Source of all values: a machine-learned model estimating the named method's output, not calculations or measurements. Some random noise has been added.

The binding energy Eb for neutral defects (positive if bound) that ML-predicted HSE06 assigns to the Fe–Cl complex (Fe_Si–Cl_i) in Si (silicon) is 0.96 eV.
The predicted binding energy (positive if they attract) (between neutral defects) for the Ti–O complex (Tiᵢ–O_Si) in Si, using ML-predicted HSE06, is about 2.3 eV.
Method: ML-predicted HSE06; property: total binding energy; structure: a vacant site bordered by three Sb and one In in substitutional positions in silicon (Si) (remark: all defects neutral); value: about 6.49 eV.
With the ML-predicted HSE06 functional, the E_bind (neutral defects, positive if bound) for Ge on Si's site next to interstitial Mn in diamond cubic Si (Fd-3m) works out to 0.3 eV.
We consider Cl on O's site next to Cl on O's site in wurtzite BeO (P63mc), for which the ML-predicted HSE06 association energy (positive means attraction) for neutral pair from neutral constituents is -0.4 eV.
Going by ML-predicted HSE06, the Eb (neutral defects, isolated defects minus complex) for Sb on Si's site next to interstitial Co in diamond cubic Si (Fd-3m) should be 0.5 eV.
ML-predicted HSE06 predicts the binding energy of the added interstitial for a cluster of four Be substituted next to a vacancy in diamond cubic Si (Fd-3m) after capturing interstitial platinum (remark: all defects neutral) to be 2.61 eV.
For a Ba atom occupying a Si lattice site adjacent to a H atom occupying a Ge lattice site in zinc-blende SiGe (an ordered alloy), we find the ML-predicted HSE06 binding energy (positive if they attract) (between neutral defects) to be about 3.1 eV.
Turning to a defect pair of zirconium replacing indium and a silver interstitial defect in bixbyite In2O3 (Ia-3, no. 206), the ML-predicted HSE06 association energy for neutral pair from neutral constituents (isolated defects minus complex) amounts to -0.1 eV.
Within the ML-predicted r2SCAN approximation, the best-site segregation energy (interface minus semiconductor interior) for tin substituting for Ge in the interfacial region of Y3Si5 (AlB2 type with ordered vacancies)/Ge(111) (remark: an idealized interface) takes the value -0.05 eV.
In the case of an interstitial F atom complexed with Y on the Zn site in ZnTe, the complex binding energy for neutral pair from neutral constituents (positive = bound) from ML-predicted HSE06 is 3.66 eV.
As for vanadium on the lanthanum site next to platinum on the lanthanum site in hexagonal lanthanum sesquioxide, the pair binding energy for neutral pair from neutral constituents (> 0 is attractive) with ML-predicted HSE06 comes out at 1.35 eV.
Estimated binding energy (positive if they attract) (between neutral defects) for Re at the W position neighboring Sb at the Se position in 2H-WSe2 (ML-predicted HSE06): 1.0 eV.
Estimated interface segregation energy (lowest-energy interface site minus semiconductor bulk site) for the Co_i defect placed at the Ca (fcc)-on-Si(110) interface (remark: an idealized interface) (ML-predicted r2SCAN): about -2.1 eV.
For Cu(111)/YF3(010) with 12.7 fluorine atoms per square nanometre between film and substrate (remark: this method failed a lab check: a work of adhesion's change between two substrates), ML-predicted r2SCAN+rVV10 gives the work of separation (relaxed, with the impurity staying on whichever surface gives the lower energy) as 0.52 J m-2.
Turning to a single carbon adatom adjacent to an added scandium atom on top of the layer in ML WSe2, the ML-predicted HSE06 pair dissociation energy (energy needed to split the neutral pair into isolated neutral defects) amounts to about 3.46 eV.
In this work, the E_b for neutral defects (energy cost of separating the pair) for interstitial Ag next to interstitial F in Cu2O (Pn-3m) at the ML-predicted HSE06 level is 1.54 eV.
Entry for the Au(001)/Ru-terminated RuSi(111) interface with a sheet density of 3.4e14 oxygen atoms per cm² (remark: not checked against measurements): ML-predicted r2SCAN interfacial work of separation = about 1.7 J m-2.
